Calculated results with some random noise added

approximate HSE06 predicts that the aluminum-aluminum pair (Al_Hf–Al_Hf) in polar orthorhombic HfO₂ [Pca2₁, no. 29] (remark: the host may rearrange around Al_Hf–Al_Hf(0); the host may rearrange around Al_Hf(+1)) has a pairing energy (Fermi level at the host's own trapped hole's level, positive if bound) of 1.33 eV.